crystal, space group, theory, result
La2CaSnGe, Pmmn, ML-r²SCAN, cohesive energy per atom with spin-orbit coupling (SOC) 4.17 eV atom⁻¹
gadolinium antimonide (100)/molybdenum diphosphide (010) junction, -, ML-r2SCAN+rVV10, work function of the film minus that of the substrate -0.89 eV